Machine-learning estimates, not calculations

formula & functional & remark & work of separation [J/m²] \\
\hline
W (100) [Pm$\bar{3}$n]/TiTc (100) [Pm$\bar{3}$m] & surrogate r2SCAN+rVV10 & - & 6.05 \\
TaSi$_{2}$ (0001) [P6$_{4}$22]/RbO (001) [Immm] & surrogate r2SCAN+rVV10 & this method failed a lab check: work of separation & 0.41 \\